Machine-learning estimates, not calculations

{"formula": "Cu (111) [Fm-3m]/Ag2BaS2 (0001) [P-3m1]", "xc": "ML-estimated r2SCAN+rVV10", "remark": "this method failed a lab check: work of separation", "work of separation [J/m²]": 1.36}
{"formula": "LiBr (110) [Fm-3m]/Y2O3 (110) [Ia-3]", "xc": "ML-estimated r2SCAN+rVV10", "work of separation [J/m²]": 1.14}
{"formula": "La (111)/NiSi (011) stack", "xc": "ML-estimated r2SCAN+rVV10", "remark": "this method has passed no lab check, and failed one on pairs that react", "work of separation [J/m²]": 3.13}
{"formula": "NbAs (001) [I4_1md]/Hf3Si2 (100) [P4/mbm]", "xc": "ML-estimated r2SCAN+rVV10", "work of separation [J/m²]": 3.99}